Estimates from a network trained on simulations for known or invented materials:

With ML-HSE06, we obtain for Cd12 Co7 Fe1 O24 in C2 a predicted Eg of 2.31 eV. Calculations on ZrRuPt2 in P4/mmm with ML-r²SCAN yield a ħω_p of 5.24 eV.